Estimated by a model fitted to DFT

1. 2H-MoS2 (P63/mmc), Ga_S substitutional defect and In at a site normally held by Mo on neighbouring sites: ML-HSE06 (remark: shallow levels aren't counted) (0/-1) level measured from the valence band maximum 0.48 eV
2. cubic diamond (C), B_C-Zr_C complex: ML-predicted HSE06 (remark: shallow levels aren't counted) (+1/0) level measured from the valence band maximum 0.98 eV
3. alpha-quartz SiO2 (P3221), complex of a Na_Si substitution and Nb replacing a Si atom: surrogate HSE06 (remark: shallow levels aren't counted) transition level above valence band (-2/-3) 7.12 eV
4. HfZrO4 (Pc), Y_Hf substitutional defect adjacent to the P_Zr substitutional defect, an ordered alloy: estimated HSE06 (remark: shallow levels aren't counted) energy of the +1/0 transition above the valence band top 0.75 eV
5. rhombohedral LaAlO3, copper atom occupying an aluminum site next to substitutional magnesium on the aluminum sublattice: surrogate HSE06 (remark: shallow levels aren't counted) transition level above valence band (-2/-3) 3.09 eV
6. monoclinic ZrO2 (P21/c), Ba on Zr's site next to Cl on O's site: estimated HSE06 (remark: shallow levels aren't counted) energy of the +3/+1 transition above the valence band top 0.75 eV
7. wurtzite GaN (P63mc), Ca on Ga's site next to Cu on Ga's site: estimated HSE06 (remark: shallow levels aren't counted) ε(0/-1) above the valence band maximum 0.77 eV
8. 3C-SiC, extra Be atom between lattice sites in the first coordination shell of the Sc_C substitutional defect: surrogate HSE06 (remark: shallow levels aren't counted) ε(+3/+2) above the valence band maximum 0.12 eV
9. α-Al2O3 (R-3c), complex of substitutional C on the O sublattice and Nb on the Al site: surrogate HSE06 (remark: shallow levels aren't counted) transition level above valence band (+1/0) 3.58 eV
10. HfSiO4 (I41/amd), extra N atom between lattice sites with the As_O substitutional defect as its nearest neighbour: ML-HSE06 (remark: shallow levels aren't counted) -1/-2 level, VBM-referenced 4.19 eV
11. diamond cubic Si (Fd-3m), Ag_Si-Zn_Si complex: ML-HSE06 (remark: shallow levels aren't counted) thermodynamic +1/0 level above the valence band 0.09 eV